Values estimated by a neural network for materials that may not exist (not calculations):

Q: What does ML-r²SCAN+rVV10 give for the LaVO4(010)/trigonal Pr2O3(0001) interface?
A: The interfacial dipole shift is 0.3 eV.

Q: What does ML-r²SCAN+rVV10 give for K2NbAtBr5 (space group Fmm2, No. 42)?
A: The predicted energy gap including spin-orbit interaction is 0.3 eV.